Estimated by a model fitted to DFT

cubic BN, Ca_B-Y_B pair
functional: estimated HSE06
remark: shallow levels aren't counted
energy of the 0/-1 transition above the valence band top: 1.75 eV

rutile GeO2, Lu occupying one Ge site next to the Co_i defect
functional: ML-estimated HSE06
remark: shallow levels aren't counted
(+1/0) level measured from the valence band maximum: 2.77 eV

rutile SnO2, nearest-neighbor pair of a H_i interstitial and Li on the Sn site
functional: ML-estimated HSE06
remark: shallow levels aren't counted
0/-1 level relative to the VBM: 0.97 eV

bixbyite Y2O3, K-on-Y substitution paired with an empty O lattice site at nearest-neighbour distance
functional: estimated HSE06
remark: shallow levels aren't counted
transition level above valence band (-1/-2): 5.04 eV

α-Al2O3, interstitial Fe atom adjacent to the Fe-on-Al substitution
functional: ML-HSE06
remark: shallow levels aren't counted
position of the 0/-1 level above the VBM: 5.49 eV

In0.5Ga0.5As, with In and Ga in alternate (001) planes (the real alloy is mostly random), magnesium replacing an indium atom paired with sodium on the gallium site
functional: ML-predicted HSE06
remark: shallow levels aren't counted
-1/-2 charge-state transition energy above the VBM: 0.39 eV

HfSiO4 (I41/amd), N at an interstitial site in the first coordination shell of a single S atom replacing O
functional: surrogate HSE06
remark: shallow levels aren't counted
+6/+5 charge-state transition energy above the VBM: 0.03 eV

zinc-blende ZnS, As occupying one S site next to the Na_Zn substitutional defect
functional: ML-HSE06
remark: shallow levels aren't counted
thermodynamic charge transition level (+2/+1) from the valence band: 0.11 eV

diamond (C), Ru on the C sublattice and an empty C lattice site side by side
functional: surrogate HSE06
remark: shallow levels aren't counted
thermodynamic charge transition level (-1/-2) from the valence band: 5.08 eV

wurtzite GaN (P63mc), indium incorporated on the gallium sublattice next to interstitial vanadium
functional: surrogate HSE
remark: shallow levels aren't counted
charge-state transition level (0/1+) referenced to the VBM: 2.9 eV

4H-SiC, complex of Be at a Si site and Zn replacing a C atom
functional: ML-HSE06
remark: shallow levels aren't counted
-1/-2 thermodynamic level (from VBM): 1.95 eV

HfZrO4 (Pc), O at an interstitial site immediately neighbouring Sc substituting for Hf, an ordered alloy
functional: ML-predicted HSE06
remark: shallow levels aren't counted
thermodynamic +1/-1 level above the valence band: 1.23 eV

monoclinic ZrO2 (P21/c), P on Zr's site next to Sb on Zr's site
functional: ML-predicted HSE06
remark: shallow levels aren't counted
transition level for +3/+2 relative to the VBM: 0.22 eV

wurtzite AlN, nearest-neighbor pair of W substituting for Al and a Mo atom occupying an Al site
functional: ML-predicted HSE06
remark: shallow levels aren't counted
+1/0 level relative to the VBM: 3.65 eV

zincite (ZnO), Fe_Zn-O_Zn pair
functional: surrogate HSE06
remark: shallow levels aren't counted
+1/0 thermodynamic level (from VBM): 1.54 eV

beta-Ga2O3, vacancy of O next to interstitial Be
functional: ML-predicted HSE06
remark: shallow levels aren't counted
ε(+4/+2) − E_V: 2.05 eV

β-Si3N4, scandium on the silicon site beside magnesium replacing a silicon atom
functional: estimated HSE06
remark: shallow levels aren't counted
location of ε(+1/0) above the valence band edge: 0.29 eV

hexagonal La2O3, 1NN complex of Zr occupying one La site with substitutional In on the La site
functional: ML-predicted HSE06
remark: shallow levels aren't counted
transition level above valence band (+1/-1): 4.56 eV

bixbyite In2O3 (Ia-3), single C atom replacing O adjacent to O at an interstitial site
functional: surrogate HSE06
remark: shallow levels aren't counted
+4/+2 level, VBM-referenced: 1.83 eV

quartz (SiO2) (P3221), nearest-neighbour configuration of substitutional Ca on the Si site and one C atom in place of a host O atom
functional: ML-HSE06
remark: shallow levels aren't counted
0/-1 thermodynamic level (from VBM): 4.6 eV

GaSb, complex of K on the Ga site and vanadium at an interstitial site
functional: ML-hybrid DFT (HSE06)
remark: shallow levels aren't counted
trap level E_t − E_v (0/−1): 0.13 eV

cubic CaF2, N_F-Nb_Ca complex
functional: ML-predicted HSE06
remark: shallow levels aren't counted
E(-1/-2) − E_VBM: 8.63 eV

crystalline InGaZnO4, with Ga and Zn ordered in rows, P on O's site next to a vacancy of O
functional: ML-predicted HSE06
remark: shallow levels aren't counted
position of the +1/-1 level above the VBM: 2.97 eV

HfO2 (Pca21), vacancy left by a missing O atom directly beside an interstitial N atom
functional: ML-estimated HSE06
remark: shallow levels aren't counted
ε(-1/-3) above the valence band maximum: 5.54 eV